Approximate values from a learned model for real and hypothetical materials (not first-principles results)

We ran ML-HSE on the scandium chromium vanadium oxide Sc7CrV8O32 (No. 5) and found that its estimated band gap E_g is 3.38 eV.
We ran ML-r2SCAN+D3 on amorphous Ge–As–Sb–Te–S (6 at.% Ge, 19 at.% As, 26 at.% Sb, 34 at.% Te and 15 at.% S) (remark: a learned potential made the glass) and found that its formation energy is -0.01 eV/atom.
When P interstitial migration in Ga4SbP3 (No. 215) (path: the easiest) is calculated with ML-HSE06 on a learned potential's paths, the migration energy ΔE_m is 0.86 eV.
We ran ML-r²SCAN on Mn5SiP2 (No. 194) and found that its orientation-averaged linear expansion coefficient α(300 K) is 12.6 ppm/K.
We ran ML-r²SCAN on Rh2O3(II)-type In2O3 (210) and found that its ionization potential is 6.50 eV.
When cesium peroxide (011) [Immm] covered by 6H silicon carbide (10-10) is calculated with ML-r2SCAN+rVV10 with HSE06 band edges, the VBM of SiC relative to CsO is -0.99 eV.
When Ga3AsTeSe2 (P21) is calculated with ML-r²SCAN, the ε(0) is 11.6.
When paired U-on-Si and Si-on-U antisites in uranium cobalt silicide UCo2Si2 (No. 139) (charge: 0) is calculated with ML-r²SCAN, the close anti-site pair energy is 4.69 eV.
We ran an ML model of a dielectric-dependent hybrid+SOC on the interface of β-AlGa0.5In0.5O3 with β-Al0.5In0.25Ga1.25O3, coherently strained to (−201)-oriented β-AlGaO3 (remark: this method failed a lab check) and found that its VBM of β-AlIn0.5Ga0.5O3 relative to β-Al0.5In0.25Ga1.25O3 is 0.09 eV.
We ran ML-HSE on TaHfAlSr3O9 (No. 166) and found that its estimated band gap E_g is 5.02 eV.
We ran ML-r²SCAN on amorphous Ta–P (14 at.% Ta and 86 at.% P) (remark: a learned potential made the glass; the modulus is about 15% above a fully relaxed glass's) and found that its Young modulus is 68 GPa.
We ran ML-r²SCAN on K2BaBe2F8 (R-3m) and found that its shear modulus is 21.8 GPa.
We ran ML-PBE0 on the rhodium lanthanum oxide RhLaO3 (No. 160) and found that its formation energy from the elements is -2.24 eV/atom.
We ran ML-r²SCAN on the (10-11) surface of sodium bismuth oxide Na6BiO12 (No. 148) and found that its surface formation energy is 0.35 J m-2.
We ran ML-HSE on the lithium silver strontium chloride LiAgSr2Cl6 (No. 146) and found that its estimated band gap E_g is 5.13 eV.
We ran ML-r2SCAN+rVV10 on PbGa2F8 (P2/c) and found that its CBM effective mass is 0.92 m_e.